Rough figures, taken from calculations and perturbed at random

When the Y(Hf)–Ta(Hf) center in monoclinic HfO2 (No. 14) is calculated with approximate HSE06, the complex binding energy for neutral defects (positive means attraction) is 4.26 eV.